Estimates, from a fitted model

For each compound: ML-estimated band gap [eV]; ML-estimated formation energy [eV per atom]; ML-estimated indentation hardness [GPa]; ML-estimated volume per atom [Å³]
Sm2Zn6P9In3 0.79, -0.59, 4.4, 21.0
Zn2WSO7 4.52, -1.8, 4.6, 13.60
Na0.4Li0.6I 5.69, -1.4, 0.28, 29.9
CaHg0.04S0.96 4.36, -2.4, 2.5, 23.2
Na2ZrTeO6 3.64, -2.3, 7.3, 11.91
RuP1.99As0.01 0.89, -0.60, 13, 14.39
Ca0.99Eu0.01Fe4O7 1.89, -2.0, 7.5, 11.13
SrRbB5O9 4.40, -2.8, 6.5, 12.34
KSn0.9Pb0.1I3 1.56, -1.0, 0.46, 41.8
Fe0.996Se0.1464S0.8296Br0.028 (Fm-3m) 0.63, -0.53, 2.9, 16.47
CeTeH 1.59, -1.4, 3.6, 22.6
Bi2Se0.98Li0.74P1.2078Mn0.0122 0.62, -0.35, 1.5, 25.4
Sr2VYO6 2.81, -3.3, 7.1, 14.21
GeS0.31Se0.69 1.30, -0.31, 1.3, 22.1
Cs0.75Na2.25Sb 0.84, -0.53, 1.1, 33.0
Ca2AlMoO6 1.06, -3.0, 12, 10.88